Estimates for ideal, clean interfaces

Compound & Theory & Remark & Work of separation [J/m²] \\
\hline
L21 Co$_2$MnGe(100)/cubic ScAs(100) interface & surrogate r2SCAN+rVV10 & - & 3.4 \\
Pm-3m PrB6(111) on Pm-3m LaB6(111) & surrogate r2SCAN+rVV10 & - & 2.9 \\
bct In(001)/orthorhombic InBr(010) interface & surrogate r2SCAN+rVV10 & this method failed a lab check: work of separation & 0.4 \\
tetragonal AgGaS$_2$(110)/orthorhombic CaNb$_2$O$_4$(010) interface & surrogate r2SCAN+rVV10 & - & 1.1 \\
cubic C(111)/orthorhombic TlAgTe(001) interface & surrogate r2SCAN+rVV10 & - & 1.3 \\
cubic LaSb(100)/hexagonal Tc(0001) interface & surrogate r2SCAN+rVV10 & - & 2.3 \\
orthorhombic perovskite GdGaO$_3$(100)/rhombohedral ZnTiO$_3$(10$\bar{1}$4) interface & surrogate r2SCAN+rVV10 & - & 2.3 \\
hexagonal TaSi$_2$(10$\bar{1}$1)/rhombohedral RbErS$_2$(0001) interface & surrogate r2SCAN+rVV10 & this method failed a lab check: work of separation & 0.4 \\
perovskite Ti$_3$AlN(110)/orthorhombic RuGa$_2$(001) interface & surrogate r2SCAN+rVV10 & this method failed a lab check: work of separation & 3.8 \\
hexagonal perovskite Ba$_5$Ta$_4$O$_{15}$(0001)/trigonal HfS$_2$(0001) interface & surrogate r2SCAN+rVV10 & - & 0.4 \\
SnO2-terminated BaSnO$_3$(001) (cubic perovskite structure) covered by Os(0001) & surrogate r2SCAN+rVV10 & this method failed a lab check: a work of adhesion's change between two substrates & 2.3 \\
cubic ScSb(100)/rhombohedral Cs$_2$O(0001) interface & surrogate r2SCAN+rVV10 & this method failed a lab check: work of separation & 0.5 \\
α-Ga(111)/hexagonal V$_2$AlC(10$\bar{1}$0) interface & surrogate r2SCAN+rVV10 & - & 2.2 \\
trigonal IrGe$_4$(10$\bar{1}$1)/cubic MgPd(100) interface & surrogate r2SCAN+rVV10 & - & 2.9 \\
α-W(111)/cubic ScB$_{12}$(111) interface & surrogate r2SCAN+rVV10 & - & 5.6 \\
I4/mcm CsN3(110) on P63/mmc GaS(0001) & surrogate r2SCAN+rVV10 & - & 0 \\